Machine-learning estimates, not calculations

Compound & Space group & Case & Theory & Result \\
\hline
2H-molybdenum disulfide & - & substitutional Mg impurity at the Mo site neighboring interstitial H & surrogate HSE06 & binding energy of the complex (> 0 is attractive) for (Mg$_\text{Mo}$-H$_\text{i}$)$^{0}$ formed from Mg$_\text{Mo}^{-}$ + H$_\text{i}^{+}$ 1.08 eV \\
gallium nitride (GaN) & - & substitutional Ba impurity at the Ga site neighboring a substitutional Li impurity at the Ga site & estimated HSE06 & binding energy of the complex (> 0 is attractive) for neutral defects 2.06 eV \\
4H-silicon carbide & - & substitutional Ga impurity at the Si site neighboring interstitial vanadium & ML-predicted HSE06 & binding energy of the complex (> 0 is attractive) for Fermi energy at the conduction band edge 0.15 eV \\
zinc telluride (ZnTe) & - & substitutional Be impurity at the Zn site neighboring a substitutional O impurity at the Te site & estimated HSE06 & binding energy of the complex (> 0 is attractive) for (Be$_\text{Zn}$-O$_\text{Te}$)$^{0}$ formed from Be$_\text{Zn}^{0}$ + O$_\text{Te}^{0}$ 0.02 eV \\
IGZO (InGaZnO$_4$) & P2/m & substitutional Ge impurity at the In site neighboring a substitutional Li impurity at the Zn site, an ordered alloy & estimated HSE06 & binding energy of the complex (> 0 is attractive) for neutral defects 2.78 eV \\
CuAu-I ordered InGaAs$_2$ & P$\bar{4}$m2 & substitutional Ti impurity at the In site neighboring the Ga vacancy, an ordered alloy & ML-estimated HSE06 & binding energy of the complex (> 0 is attractive) for (Ti$_\text{In}$-V$_\text{Ga}$)$^{-}$ formed from Ti$_\text{In}^{+}$ + V$_\text{Ga}^{2-}$ 0.68 eV \\
germanium (Ge) & - & interstitial Fe neighboring interstitial H & estimated HSE06 & binding energy of the complex (> 0 is attractive) for (Fe$_\text{i}$-H$_\text{i}$)$^{0}$ formed from Fe$_\text{i}^{+}$ + H$_\text{i}^{-}$ 1.2 eV \\
calcium fluoride (CaF$_2$) & Fm$\bar{3}$m & substitutional B impurity at the Ca site neighboring a substitutional K impurity at the Ca site & estimated HSE06 & binding energy of the complex (> 0 is attractive) for (B$_\text{Ca}$-K$_\text{Ca}$)$^{2-}$ formed from B$_\text{Ca}^{-}$ + K$_\text{Ca}^{-}$ 0.1 eV \\
alpha-quartz germanium dioxide & P3$_1$21 & substitutional Al impurity at the Ge site neighboring interstitial Cu & surrogate HSE06 & binding energy of the complex (> 0 is attractive) for (Al$_\text{Ge}$-Cu$_\text{i}$)$^{2-}$ formed from Al$_\text{Ge}^{-}$ + Cu$_\text{i}^{-}$ -0.21 eV \\
monoclinic ZrO2 & P21/c & Si on O's site next to a vacancy of O & surrogate HSE06 & binding energy of the complex (> 0 is attractive) for Fermi energy at the conduction band edge 0.4 eV \\
diamond cubic Si & Fd-3m & interstitial Cu next to interstitial Cu & ML-HSE06 & binding energy of the complex (> 0 is attractive) for neutral defects 0.63 eV \\
monoclinic hafnium oxide & P2$_1$/c & substitutional Si impurity at the Hf site neighboring interstitial Fe & ML-predicted HSE06 & binding energy of the complex (> 0 is attractive) for (Si$_\text{Hf}$-Fe$_\text{i}$)$^{0}$ formed from Si$_\text{Hf}^{0}$ + Fe$_\text{i}^{0}$ 1.25 eV \\
monoclinic gallium oxide & - & substitutional Sb impurity at the Ga site neighboring the O self-interstitial & ML-HSE06 & binding energy of the complex (> 0 is attractive) for Fermi energy at mid-gap -0.06 eV \\
HZO (HfZrO$_4$) & Pc & substitutional Mg impurity at the Hf site neighboring interstitial H, an ordered alloy & ML-predicted HSE06 & binding energy of the complex (> 0 is attractive) for (Mg$_\text{Hf}$-H$_\text{i}$)$^{-}$ formed from Mg$_\text{Hf}^{2-}$ + H$_\text{i}^{+}$ 0.85 eV \\
zinc-blende CdTe & F-43m & Si on Cd's site next to interstitial H & surrogate HSE06 & binding energy of the complex (> 0 is attractive) for neutral defects 1.35 eV \\
zircon-type hafnium silicate & - & substitutional Fe impurity at the Si site neighboring interstitial K & surrogate HSE06 & binding energy of the complex (> 0 is attractive) for Fermi energy at mid-gap 0.77 eV \\
α-quartz silica & - & substitutional Zr impurity at the Si site neighboring interstitial Cr & ML-estimated HSE06 & binding energy of the complex (> 0 is attractive) for neutral defects 0.64 eV \\
zinc blende SiGe & - & substitutional Ba impurity at the Si site neighboring a substitutional O impurity at the Ge site, an ordered alloy & surrogate HSE06 & binding energy of the complex (> 0 is attractive) for (Ba$_\text{Si}$-O$_\text{Ge}$)$^{0}$ formed from Ba$_\text{Si}^{0}$ + O$_\text{Ge}^{0}$ 3.12 eV \\
zinc-blende GaP & F-43m & Hf on Ga's site next to interstitial F & ML-predicted HSE06 & binding energy of the complex (> 0 is attractive) for (Hf$_\text{Ga}$-F$_\text{i}$)$^{0}$ formed from Hf$_\text{Ga}^{+}$ + F$_\text{i}^{-}$ 0.8 eV \\
cubic diamond (carbon) & - & interstitial N neighboring interstitial Na & ML-estimated HSE06 & binding energy of the complex (> 0 is attractive) for (N$_\text{i}$-Na$_\text{i}$)$^{0}$ formed from N$_\text{i}^{-}$ + Na$_\text{i}^{+}$ 2.66 eV \\
zinc oxide (ZnO) & - & substitutional Li impurity at the Zn site neighboring a substitutional Si impurity at the O site & ML-estimated HSE06 & binding energy of the complex (> 0 is attractive) for (Li$_\text{Zn}$-Si$_\text{O}$)$^{+}$ formed from Li$_\text{Zn}^{-}$ + Si$_\text{O}^{2+}$ 1.88 eV \\
aluminum nitride (AlN) & - & substitutional Hf impurity at the Al site neighboring interstitial Ni & ML-predicted HSE06 & binding energy of the complex (> 0 is attractive) for (Hf$_\text{Al}$-Ni$_\text{i}$)$^{0}$ formed from Hf$_\text{Al}^{0}$ + Ni$_\text{i}^{0}$ 0.77 eV \\
beta-silicon nitride & - & interstitial Li neighboring interstitial Na & surrogate HSE06 & binding energy of the complex (> 0 is attractive) for (Li$_\text{i}$-Na$_\text{i}$)$^{0}$ formed from Li$_\text{i}^{-}$ + Na$_\text{i}^{+}$ 1.6 eV \\
cubic ceria & - & substitutional As impurity at the O site neighboring interstitial Co & estimated HSE06 & binding energy of the complex (> 0 is attractive) for (As$_\text{O}$-Co$_\text{i}$)$^{8+}$ formed from As$_\text{O}^{5+}$ + Co$_\text{i}^{3+}$ -1.61 eV \\
disilicon dinitride oxide (Si$_2$N$_2$O) & Cmc2$_1$ & substitutional In impurity at the Si site neighboring a substitutional In impurity at the Si site & ML-predicted HSE06 & binding energy of the complex (> 0 is attractive) for (In$_\text{Si}$-In$_\text{Si}$)$^{0}$ formed from In$_\text{Si}^{0}$ + In$_\text{Si}^{0}$ 0.41 eV \\
2H-tungsten diselenide & - & substitutional B impurity at the W site neighboring the W vacancy & ML-estimated HSE06 & binding energy of the complex (> 0 is attractive) for (B$_\text{W}$-V$_\text{W}$)$^{-}$ formed from B$_\text{W}^{-}$ + V$_\text{W}^{0}$ 0.9 eV \\
magnesium oxide (MgO) & - & substitutional P impurity at the O site neighboring a substitutional Sr impurity at the Mg site & ML-predicted HSE06 & binding energy of the complex (> 0 is attractive) for (P$_\text{O}$-Sr$_\text{Mg}$)$^{5+}$ formed from P$_\text{O}^{5+}$ + Sr$_\text{Mg}^{0}$ 0.79 eV \\
cubic boron arsenide & F$\bar{4}$3m & As on the B site neighboring a substitutional Sr impurity at the B site & ML-estimated HSE06 & binding energy of the complex (> 0 is attractive) for Fermi energy at the valence band edge -0.07 eV \\
h-BN & P63/mmc & Na on B's site next to interstitial Cr & ML-HSE06 & binding energy of the complex (> 0 is attractive) for (Na$_\text{B}$-Cr$_\text{i}$)$^{2+}$ formed from Na$_\text{B}^{0}$ + Cr$_\text{i}^{2+}$ 2.45 eV \\
cubic scandium oxide & - & substitutional Cl impurity at the O site neighboring interstitial Li & ML-predicted HSE06 & binding energy of the complex (> 0 is attractive) for neutral defects 0.75 eV \\
corundum (alumina) & - & substitutional K impurity at the Al site neighboring interstitial Ni & ML-predicted HSE06 & binding energy of the complex (> 0 is attractive) for (K$_\text{Al}$-Ni$_\text{i}$)$^{2-}$ formed from K$_\text{Al}^{2-}$ + Ni$_\text{i}^{0}$ 0.51 eV \\
tetragonal strontium titanate & - & substitutional Zn impurity at the Ti site neighboring interstitial Ni & ML-estimated HSE06 & binding energy of the complex (> 0 is attractive) for (Zn$_\text{Ti}$-Ni$_\text{i}$)$^{-}$ formed from Zn$_\text{Ti}^{2-}$ + Ni$_\text{i}^{+}$ 0.46 eV \\